Estimates for ideal, clean interfaces

When a film of ZrB₁₂(100) on Ir₃Si(001) is calculated with ML-r²SCAN+rVV10, the separation work is 5.3 J/m2.
When R-3m Ti5Al2C3(0001) on P21/c Co2Al9(011) is calculated with ML-r²SCAN+rVV10, the separation work is 3.8 J/m2.
When a film of Pd(111) on SrAg₅(0001) is calculated with ML-r²SCAN+rVV10, the separation work is 3.1 J/m2.
When a film of CrB(010) on ScPt₃(111) is calculated with ML-r²SCAN+rVV10, the separation work is 4.3 J/m2.
We ran ML-r²SCAN+rVV10 on I-43d Cu15Si4(110) on I4/mcm Pt3Ge(112) and found that its separation work is 3.3 J/m2.
When a film of Bi(011̄5) on NiF₂(100) is calculated with ML-r²SCAN+rVV10 (remark: this method failed a lab check: work of separation), the separation work is 0.4 J/m2.
We ran ML-r²SCAN+rVV10 on Pm-3m Sr3SnO(110) on Pnma Ni2Si(100) and found that its separation work is 1.8 J/m2.
We ran ML-r²SCAN+rVV10 on the Ta-ended Ta₂N(0001) (ε-Fe2N structure)–Sr(111) interface (remark: this method has passed no lab check, and failed one on pairs that react) and found that its ideal work of separation (W_sep) is 2.3 J/m2.
When Cmc21 ZrGeTe4(010) on Fm-3m Na2S(111) is calculated with ML-r²SCAN+rVV10, the separation work is 0.2 J/m2.
When a film of Ru(0001) on As(0001) is calculated with ML-r²SCAN+rVV10, the separation work is 2.3 J/m2.
We ran ML-r²SCAN+rVV10 on Pnma SrIn2O4(001) on Fm-3m HoN(100) and found that its separation work is 1.6 J/m2.
We ran ML-r²SCAN+rVV10 on a film of hexagonal CdS(101̄0) on CdTe(100) and found that its separation work is 0.5 J/m2.